Surrogate-model predictions

When O migration by the vacancy mechanism in SiC (F-43m) (3C, on C's site, paired with a vacancy of C, charge -2) is calculated with ML-predicted DFT-HSE06, the migration barrier is 4.25 eV.
We ran ML-predicted DFT-r2SCAN on Cr diffusing interstitially in boron nitride (F-43m) (zinc-blende, charge state +1) and found that its migration barrier is 1.92 eV.
When Ni migration by the interstitial mechanism in ZnS (F-43m) (zinc-blende, charge +2) is calculated with ML-DFT-r2SCAN, the migration barrier is 0.72 eV.
We ran ML-predicted DFT-HSE06 on vacancy-mediated Fe diffusion on the Y sublattice in yttrium oxide fluoride (R-3m) (rhombohedral, charge state -2) and found that its migration barrier is 3.04 eV.
We ran ML-estimated DFT-HSE06 on Te migration by the interstitial mechanism in ZrSiO4 (I41/amd) (zircon-type, charge +2) and found that its migration barrier is 0.77 eV.
When Sc migration by the interstitial mechanism in InP (F-43m) (zinc-blende, charge +1) is calculated with estimated DFT-r2SCAN, the migration barrier is 1.12 eV.
We ran ML-DFT-r2SCAN on H diffusing interstitially in gallium mononitride (P6_3mc) (wurtzite, charge state -1) and found that its migration barrier is 1.34 eV.
When Ru diffusing interstitially in hafnium(IV) oxide (P2_1/c) (monoclinic, charge state 0) is calculated with ML-predicted DFT-r2SCAN, the migration barrier is 2.64 eV.
When Ni migration by the vacancy mechanism in CoSi2 (Fm-3m) (fluorite-type, on Si's site, paired with a vacancy of Si) is calculated with surrogate DFT-r2SCAN, the migration barrier is 1.73 eV.
When Br diffusing interstitially in elemental silicon (Fd-3m) (diamond-cubic, charge state -1) is calculated with ML-predicted DFT-HSE06, the migration barrier is 1.09 eV.
When vacancy-mediated Zr diffusion on the Be sublattice in beryllium monoxide (P6_3mc) (wurtzite, charge state -2) is calculated with estimated DFT-r2SCAN, the migration barrier is 2.69 eV.
When Lu diffusing interstitially in calcium difluoride (Fm-3m) (fluorite-type, charge state +3) is calculated with ML-DFT-r2SCAN, the migration barrier is 2.95 eV.
When Ag diffusing interstitially in gallium monoarsenide (F-43m) (zinc-blende, charge state +2) is calculated with ML-estimated DFT-r2SCAN, the migration barrier is 0.43 eV.
When Fe diffusing interstitially in aluminum(III) oxide (C2/m) (θ-phase, charge state +2) is calculated with ML-predicted DFT-r2SCAN, the migration barrier is 0.57 eV.
We ran ML-predicted DFT-HSE06 on B diffusing interstitially in trisilicon tetranitride (P6_3/m) (β-phase, charge state +3) and found that its migration barrier is 0.66 eV.
We ran surrogate DFT-HSE06 on K migration by the vacancy mechanism in BAs (F-43m) (zinc-blende, on B's site, paired with a vacancy of B, charge +1) and found that its migration barrier is 3.64 eV.
We ran estimated DFT-r2SCAN on Sb diffusing interstitially in aluminium arsenide (F-43m) (zinc-blende, charge state +1) and found that its migration barrier is 1.05 eV.
We ran ML-DFT-HSE06 on B diffusing interstitially in red copper oxide (Pn-3m) (cuprite, charge state -1) and found that its migration barrier is 1.28 eV.
When Zr diffusing interstitially in zinc monoselenide (F-43m) (zinc-blende, charge state 0) is calculated with ML-estimated DFT-r2SCAN, the migration barrier is 1.21 eV.
We ran surrogate DFT-HSE06 on K migration by the vacancy mechanism in Ga2O3 (C2/m) (β-phase, on Ga's site, paired with a vacancy of Ga, charge -5) and found that its migration barrier is 2.16 eV.
We ran ML-estimated DFT-HSE06 on W diffusing interstitially in indium gallium zinc oxide (P2/m) (ordered crystalline, charge state +2) and found that its migration barrier is 1.31 eV.
When vacancy-mediated Fe diffusion on the Ge sublattice in germanium(IV) oxide (P4_2/mnm) (rutile, charge state -4) is calculated with ML-estimated DFT-r2SCAN, the migration barrier is 2.69 eV.
When Ti diffusing interstitially in germanium (Fd-3m) (diamond-cubic, charge state 0) is calculated with estimated DFT-r2SCAN, the migration barrier is 1.2 eV.
We ran ML-DFT-r2SCAN on Cl migration by the vacancy mechanism in Sc2O3 (Ia-3) (bixbyite, on O's site, paired with a vacancy of O, charge +1) and found that its migration barrier is 2.8 eV.
When Ti diffusing interstitially in carbon (Fd-3m) (diamond-cubic, charge state +2) is calculated with estimated DFT-r2SCAN, the migration barrier is 2.11 eV.
We ran ML-estimated DFT-HSE06 on vacancy-mediated As diffusion on the O sublattice in zirconium(IV) oxide (P2_1/c) (monoclinic, charge state +1) and found that its migration barrier is 2.57 eV.
When vacancy-mediated P diffusion on the Al sublattice in aluminium nitride (P6_3mc) (wurtzite, charge state -1) is calculated with ML-DFT-HSE06, the migration barrier is 3.12 eV.
We ran ML-estimated DFT-r2SCAN on La migration by the vacancy mechanism in Ni (Fm-3m) (fcc, on Ni's site, paired with a vacancy of Ni) and found that its migration barrier is 1.7 eV.
When Ni migration by the interstitial mechanism in TiO2 (P42/mnm) (rutile, charge +1) is calculated with estimated DFT-r2SCAN, the migration barrier is 0.72 eV.